Output of a DFT surrogate for possibly hypothetical materials (not calculations)

When MgCu₅Al₇ (Imm2) is calculated with ML-r²SCAN, the average sound velocity is 4.00 km/s.
When TaB(010) grown on InTaO₄(010) is calculated with ML-r2SCAN+rVV10, the potential step due to the interface dipole is 0.72 eV.
We ran ML-r²SCAN on NdIr₃ (R-3m) and found that its AU is 0.86.
When ZrNb₃Ni₄F₁₆ (Fdd2) is calculated with ML-r2SCAN+U shifted to the HSE06 gap, the long-wavelength refractive index is 1.85.
We ran ML-r2SCAN with HSE06's shift on glassy Hf₂₀Ta₉.₅Ba₃.₃O₆₇.₂ (remark: a learned potential made the glass; this method failed a lab check) and found that its refractive index at 633 nm is 2.057.
We ran ML-r²SCAN on YCrAs₃ (Pbcm) and found that its second-order elastic constant C12 is 50 GPa.
When C₂₆H₂₀FeTi₁₀O₄S₂ (P-1) is calculated with ML-r2SCAN+rVV10, the energy separation to the next conduction band of the same spin is 0.04 eV.
We ran ML-r²SCAN on La₂SeSCl₂ (Cc) and found that its inverse volume compressibility is 57 GPa.
We ran ML-r2SCAN+rVV10 on Sr₃YO₄ (Cmmm) and found that its Im ε_inter at ħω = 1.25 eV is 0.458.
We ran ML-r2SCAN+rVV10 on Na₄InGa₃Sn₂₈ (Cmmm) and found that its atomization energy per atom is 3.12 eV atom⁻¹.
We ran ML-r2SCAN with spin–orbit coupling on SnGe₂₅Si₁₄ (P-4) and found that its spin splitting of the conduction band is 0.1 meV.
When NaLiCuH₁₄N₆ (P1) is calculated with ML-r2SCAN+rVV10, the atomization energy per atom is 3.30 eV atom⁻¹.
When IrSb4 (P21/c) is calculated with ML-r²SCAN, the ρλ along the worst axis is 52 ×10⁻¹⁶ Ω m².
When CsSnHP₃O₁₀ (P-1) is calculated with ML-r2SCAN+U, the estimated ∂Eg/∂(ln V) is -1.54 eV.
When scandium nickel borocarbide (I4/mmm) is calculated with ML-r²SCAN, the ρλ along the worst axis is 10.2 ×10⁻¹⁶ Ω m².
When Sc2Sn2O5 (C2/c) is calculated with ML-r2SCAN+rVV10, the estimated smallest direct gap is 2.09 eV.